Surrogate-model predictions for possibly hypothetical materials (not simulated directly)

## Fe (Fd-3m), dilute solid solution of tantalum
ML-r2SCAN results
enthalpy of solution from the pure element: -0.07 eV